Note: every value here is a machine-learned estimate of the named method's result; none was calculated or measured. Some random noise has been added.

The ML-estimated r2SCAN data give the work of separation for an interface holding 0.20 ML of Cl between Pt (111) and ZrO2 (001) (baddeleyite type) (remark: not checked against measurements) as 0.20 J m⁻².
Applied to a vacancy of O next to interstitial Zn in α-quartz SiO2 (P3221), ML-estimated HSE06 gives the Eb (positive = bound) for neutral defects as 2.4 eV.
ML-estimated r2SCAN puts the work of separation after relaxation for a film of RuAl (110) on rutile-type IrO2 (110) with S at a coverage of 0.50 ML at the interface (remark: not checked against measurements) at 0.3 J m⁻².
Property: relaxed separation work; system: B-terminated aluminium diboride-type HfB2 (0001) coated with Bi (0001), with B at 1.86 monolayer coverage at the boundary (remark: this method has passed no lab check, and failed one on pairs that react); ML-estimated r2SCAN+rVV10 value: 1.00 J m⁻².
The predicted E_bind (positive means attraction) for neutral defects for the C_Ga-Ag_i associate in gallium(III) nitride, using ML-estimated HSE06, is about 3.49 eV.
The binding energy (positive if they attract) (between neutral defects) for the yttrium–scandium complex (Y_Cd–Sc_Cd) in zincblende cadmium(II) telluride (F-43m), according to ML-estimated HSE06, is about 0.4 eV.
As for Sr (111) on N-terminated ε-Fe2N-type Ta2N (-12-11) with C impurities at 2.0e14 cm⁻² trapped beneath the film (remark: not checked against measurements), the work of adhesion (energy per area to part the interface into relaxed surfaces, leaving the impurity where the energy is lower) with ML-estimated r2SCAN comes out at 1.9 J m⁻².
Result for Mn5Si3-type Ti5Si3 (10-10) coated with Ta (110), with 2/3 ML of Ti at the boundary (remark: this method has passed no lab check, and failed one on pairs that react), ML-estimated r2SCAN+rVV10 level, relaxed work of adhesion: 4.0 J m⁻².
ML-estimated r2SCAN | Os (0001) bonded to delafossite-type PdCoO2 (01-12) with 1/3 ML of Mn in between (remark: not checked against measurements) | impurity-modified work of separation | about 1.9 J m⁻²
ML-estimated HSE06 | one B atom in an interstitial position trapped by a vacancy decorated with four Te on adjacent substitutional sites in diamond cubic Si (Fd-3m) (remark: all defects neutral) | binding energy of the added interstitial | about 0.9 eV
